These calculated values have been blurred a little, so none is exact

α-Al2O3 (R-3c), Hf on Al's site next to Si on Al's site
functional: approximate hybrid DFT (HSE06)
E_bind (Fermi energy at the valence band edge, > 0 is attractive): -0.38 eV

HfZrO4 (Pc), Al on Zr's site next to Y on Hf's site, an ordered alloy
functional: approximate hybrid DFT (HSE06)
E_bind (Al(Zr)⁰ + Y(Hf)⁰ ⇌ (Al(Zr)–Y(Hf))⁰, > 0 is attractive): 1.14 eV

CuAu-I ordered In₀.₅Ga₀.₅As, V(As)–Si(Ga) pair, modeled as an ordered alloy
functional: approximate hybrid DFT (HSE06)
E_bind (Si(Ga)⁺ + V(As)⁺ ⇌ (Si(Ga)–V(As))²⁺, > 0 is attractive): -0.71 eV

c-BAs, Hᵢ–C(As) pair
functional: approximate hybrid DFT (HSE06)
E_bind (Fermi energy at the conduction band edge, > 0 is attractive): 0.39 eV

zinc-blende GaAs (F-43m), Be on Ga's site next to C on As's site
functional: approximate hybrid DFT (HSE06)
E_bind (neutral defects, > 0 is attractive): -0.46 eV

4H-SiC (P6₃mc), V(C)–Si(C) pair
functional: approximate hybrid DFT (HSE06)
remark: Si_C–v_C(-2) can rearrange into a lower defect; Si_C–v_C can rearrange into a lower defect
E_bind (Si(C)⁰ + V(C)²⁻ ⇌ (Si(C)–V(C))²⁻, > 0 is attractive): 1.25 eV

zircon-type ZrSiO₄, Hᵢ–Hᵢ pair
functional: approximate hybrid DFT (HSE06)
E_bind (Hᵢ⁻ + Hᵢ⁻ ⇌ (Hᵢ–Hᵢ)²⁻, > 0 is attractive): 0.13 eV

monoclinic ZrO₂ (P2₁/c), V(O)–Ga(Zr) pair
functional: approximate hybrid DFT (HSE06)
E_bind (Ga(Zr)⁻ + V(O)⁻ + e⁻ ⇌ (Ga(Zr)–V(O))³⁻, > 0 is attractive): 1.6 eV